Machine-learning estimates, not calculations

Calculations on the Ni3Sn4(001)/Sr3P4(100) interface with estimated r²SCAN+rVV10 (remark: this method failed a lab check: work of separation) yield a separation work of 1.29 J m⁻².